Estimates for ideal, clean interfaces

film of MoP₂ (010) on NaErS₂ (101̄4)
functional: estimated r2SCAN+rVV10
remark: this method failed a lab check: work of separation
separation work: 0.5 J/m2

Zr-ended SrZrO₃ (010)–Cu₃Au (111) interface
functional: estimated r2SCAN+rVV10
remark: this method failed a lab check: a work of adhesion's change between two substrates
ideal work of separation (W_sep): 1.1 J/m2

P6222 TaGe2(10-10) on R3m GeTe(11-20)
functional: estimated r2SCAN+rVV10
remark: this method failed a lab check: work of separation
separation work: 1.7 J/m2

film of Be (0001) on SrN₂O₆ (110)
functional: estimated r2SCAN+rVV10
remark: this method failed a lab check: work of separation
separation work: 1.3 J/m2

film of PtIn₂ (111) on PtCoO₂ (0001)
functional: estimated r2SCAN+rVV10
separation work: 3.7 J/m2

Fd-3m LaNi2(100) on Fm-3m NaI(100)
functional: estimated r2SCAN+rVV10
remark: this method failed a lab check: work of separation
separation work: 0.5 J/m2

I41/amd Sn(101) on Cmcm ScSi(111)
functional: estimated r2SCAN+rVV10
separation work: 1.5 J/m2

film of BaPd (010) on Pt₂Si₃ (0001)
functional: estimated r2SCAN+rVV10
separation work: 1.7 J/m2

film of Mo₃Si (100) on HoTe (100)
functional: estimated r2SCAN+rVV10
separation work: 2.1 J/m2

film of Ti₅Te₄ (100) on Ti₃AlC (110)
functional: estimated r2SCAN+rVV10
separation work: 2 J/m2

P63/mmc Re(0001) on P63/mmc Sr(0001)
functional: estimated r2SCAN+rVV10
separation work: 2.3 J/m2

P21/c Ca3WO6(10-1) on Pnma YScO3(100)
functional: estimated r2SCAN+rVV10
separation work: 1.9 J/m2

P4/nmm BiOBr(001) on P4/nmm SrHBr(001)
functional: estimated r2SCAN+rVV10
separation work: 0.2 J/m2

film of Ni₂Ge (100) on RbSmO₂ (101̄4)
functional: estimated r2SCAN+rVV10
remark: this method failed a lab check: work of separation
separation work: 1.3 J/m2

film of Au (110) on TaRu (111)
functional: estimated r2SCAN+rVV10
separation work: 4.1 J/m2

film of Au (110) on BaGeF₆ (011̄2)
functional: estimated r2SCAN+rVV10
remark: this method failed a lab check: work of separation
separation work: 0.5 J/m2

film of LiPd (0001) on AlN (112̄0)
functional: estimated r2SCAN+rVV10
remark: this method failed a lab check: work of separation
separation work: 1.6 J/m2

B-ended MgB₂ (101̄4)–Sr (001) interface
functional: estimated r2SCAN+rVV10
remark: this method has passed no lab check, and failed one on pairs that react
ideal work of separation (W_sep): 1.7 J/m2

Fd-3m LiGa(110) on Fm-3m TaN(100)
functional: estimated r2SCAN+rVV10
separation work: 1.7 J/m2

film of RbAlF₄ (001) on RhF₃ (011̄2)
functional: estimated r2SCAN+rVV10
separation work: 0.2 J/m2

film of TiTc (100) on RbHoS₂ (101̄1)
functional: estimated r2SCAN+rVV10
remark: this method failed a lab check: work of separation
separation work: 1.4 J/m2

I-42d CuInTe2(001) on I4/mmm Na4OI2(001)
functional: estimated r2SCAN+rVV10
separation work: 0.2 J/m2

film of Fe (100) on Ge₄As₂Te₇ (0001)
functional: estimated r2SCAN+rVV10
remark: this method failed a lab check: work of separation
separation work: 2 J/m2

film of BaI₂ (001) on BeO (0001)A
functional: estimated r2SCAN+rVV10
separation work: 0.5 J/m2

film of Bi (0001) on SrMg₂Sb₂ (0001)
functional: estimated r2SCAN+rVV10
remark: this method failed a lab check: work of separation
separation work: 0.6 J/m2

film of Ag (111) on TlSbTe₂ (0001)
functional: estimated r2SCAN+rVV10
remark: this method failed a lab check: work of separation
separation work: 0.6 J/m2

film of TiH₂ (101) on Zr₅Ge₃ (101̄0)
functional: estimated r2SCAN+rVV10
separation work: 2.7 J/m2

film of ThRh₃ (100) on Hf₂Si (001)
functional: estimated r2SCAN+rVV10
separation work: 6.3 J/m2

film of SrAgP (101̄2) on HfSe₂ (0001)
functional: estimated r2SCAN+rVV10
separation work: 0.7 J/m2

film of Zr₂Si (001) on Ti₉Se₂ (010)
functional: estimated r2SCAN+rVV10
separation work: 3.1 J/m2

Fm-3m ScB12(111) on P-3m1 CaMg2N2(0001)
functional: estimated r2SCAN+rVV10
remark: this method failed a lab check: work of separation
separation work: 2.3 J/m2

Pbcn Mo2C(010) on P4/mmm FePt(001)
functional: estimated r2SCAN+rVV10
separation work: 4.7 J/m2